According to ML-r²SCAN, hexagonal NiZn5 (space group P-62m) has an imaginary part of the interband dielectric function at 0.75 eV of 27.3.
According to ML-r2SCAN+U+rVV10, monoclinic Ga2I8Sn (space group C2/m) has a predicted fundamental gap including spin–orbit effects of 1.98 eV.
At the ML-r2SCAN and r2SCAN+rVV10 level, orthorhombic BFO (space group Pnma) shows an index of refraction of 1.448.
At the ML-r²SCAN level, hexagonal Co3Th7 (space group P6_3mc) shows an imaginary part of the interband dielectric function at 3 eV of 13.9.
According to ML-r2SCAN+rVV10, tetragonal CuLi2S4Sb (space group I-42m) has an effective hole mass parallel to the ab plane of 1.61 m0.
According to ML-r2SCAN shifted to the HSE06 gap, tetragonal CsN2Ta (space group I-42d) has a n(0) of 2.32.
At the ML-r²SCAN level, Ra2YBiO6 (space group Fm-3m) shows a valence-band density-of-states effective mass of 9.3 m0.
At the ML-r2SCAN shifted to the HSE06 gap level, Li2ZrTe3 (space group C2/m) shows an optical anisotropy Δn in the long-wavelength limit of 0.39.